Estimated by a model fitted to DFT

{"compound": "monoclinic HfO2", "space_group": "P21/c", "system": "tin substituting for hafnium next to interstitial nitrogen", "method": "ML-predicted HSE06", "remark": "shallow levels aren't counted", "position of the +1/-1 level above the VBM [eV]": 2.56}